# Output of a DFT surrogate for materials that may not exist (not first-principles results)

Calculations on CuAu(101) on Al-ended Ti2AlC(0001) (211 MAX structure) with ML-r2SCAN+rVV10 (remark: this method failed a lab check) yield a separation work of 2.96 J/m².
With ML-r²SCAN, we obtain for a neutral N vacancy in Cr2GaN (P63/mmc) (N-rich) a formation energy E_f of 2.39 eV.
Calculations on an Al/O-terminated diamond(001) Schottky junction with ML-r2SCAN with HSE06 band edges (remark: this method failed a lab check) yield a ΦBn of 2.98 eV.
With ML-r²SCAN, we obtain for Pt2 Si3 Sn2 (Cmcm) a formation energy per atom of -0.27 eV atom⁻¹.